Estimated by a model fitted to DFT

3C-silicon carbide [F-43m], diffusion of the O_C-Vac_C complex, charge state 0 by ML-estimated r2SCAN meta-GGA => migration barrier 4.22 eV
ZrO2 [P42/nmc], Ta migration by the interstitial mechanism, tetragonal, charge +5 by ML-estimated r2SCAN meta-GGA => migration barrier 2.68 eV
fcc platinum [Fm-3m], diffusion of the Zr_Pt-Vac_Pt complex by estimated r2SCAN meta-GGA => migration barrier 1.56 eV
monoclinic hafnium oxide [P21/c], nitrogen diffusing interstitially, charge state -3 by ML-estimated HSE06 hybrid DFT => migration barrier 2.34 eV